compound; symmetry; case; method; remark; result
amorphous In2O3/Ta2O5-doped SiO2 (3.2 mol% In2O3 and 3.2 mol% Ta2O5); -; -; ML-r²SCAN with HSE06's shift; "a learned potential made the glass; this method failed a lab check"; predicted Tauc gap 5.75 eV
film of Ag3In on ZnO(0001); -; -; ML-r²SCAN with HSE06 band edges; this method failed a lab check; Schottky barrier Φn -0.16 eV
Hf1 Pd1 Sn1; No. 216; neutral vacant Hf site, Hf-rich; ML-r2SCAN meta-GGA; -; formation energy 3.92 eV
Sr2MnRh4Ge3; P-4m2; -; ML-r2SCAN meta-GGA; -; predicted band-gap energy 0.00 eV
BaAg8Al4; I4/mmm; (100) surface; ML-RPBE; -; nitrogen adsorption energy calculated with the RPBE functional -0.16 eV
In7 Ti3 (001) surface; No. 12; -; an ML model of the study of adsorption in HSE06+D4 (starting from r²SCAN's structures); -; H adsorption energy (HSE06+D4) -0.22 eV
Al4 Ca3 Gd4 O18 Sr3; No. 155; -; ML-HSE06 hybrid DFT; -; ε∞ 3.35
Co3 Fe1 Y2 (110) surface; No. 212; -; ML-BEEF-vdW, on RPBE's structures; -; adsorption energy ΔE_N calculated with the BEEF-vdW functional -1.88 eV
Zr3MnCo2O; Fd-3m; (111) surface; ML-r2SCAN meta-GGA; -; work function 3.45 eV
Pt5 Si1 Ta2; No. 55; -; ML-revTPSS; -; predicted band-gap energy 0.00 eV
Ti5C4N; Cmcm; -; ML-DFT (PBEsol); -; shear modulus μ 209 GPa
Be7 N6 Ti1; No. 115; temperature: 300; ML-r2SCAN meta-GGA; -; r2SCAN-BTE orientationally averaged lattice thermal conductivity at room temperature in the isotopically pure limit 22.9 W/mK